{"formula": "amorphous La42Si24Ta22Ti12 oxide", "xc": "ML-r2SCAN with HSE06's shift", "remark": "a learned potential made the glass; this method failed a lab check", "predicted Tauc gap [eV]": 4.74}
{"formula": "amorphous In48Nb34Ga13Zn5 oxide", "xc": "ML-r2SCAN+rVV10", "remark": "a learned potential made the glass", "energy of formation [eV/atom]": -2.26}
{"formula": "Y₂Ge₅", "sg": "C2/c", "xc": "ML-r²SCAN", "ΔHf [eV/atom]": -0.52}
{"formula": "In0.375Al0.125Ga0.5As0.9375P0.0625/In0.6875Ga0.3125As on In0.375Ga0.625Sb(001)", "xc": "ML-HSE06 + spin-orbit coupling", "remark": "this method failed a lab check", "conduction-band offset (In₀.₆₈₇₅Ga₀.₃₁₂₅As minus In₀.₃₇₅Al₀.₁₂₅Ga₀.₅As₀.₉₃₇₅P₀.₀₆₂₅) [eV]": -0.20}